Output of a DFT surrogate for possibly hypothetical materials:

triclinic LiCrW2O8 (No. 2) by ML-r²SCAN+U => calculated density 6.84 g/cm³
tetragonal MgHf3Bi2 (No. 115) by ML-r²SCAN+rVV10 => calculated density 11.2 g/cm³
Sc6P2Se3 (C2/m) by ML-DFT-r2SCAN => calculated density 4.11 g/cm³
orthorhombic Ba3Sc2CoPo3 (No. 65) by ML-HSEsol => calculated density 6.63 g/cm³